## NpThNa₅TeO₁₀ (#2)
ML-DD-r²SCANH with spin-orbit coupling results
excess of the least direct gap over the band gap by DD-r2SCANH: 0.037 eV

## cesium lithium iridium bromide (Cs₂LiIrBr₆) (#164)
ML-DD-r²SCANH with spin-orbit coupling results
excess of the least direct gap over the band gap by DD-r2SCANH: 0.013 eV

## Sn2TeWO8 (C2)
ML-DD-r²SCANH with spin-orbit coupling results
excess of the least direct gap over the band gap by DD-r2SCANH: 0.188 eV

## C18H15NO6 (P-1)
ML-DD-r²SCANH with spin-orbit coupling results
excess of the least direct gap over the band gap by DD-r2SCANH: 0.042 eV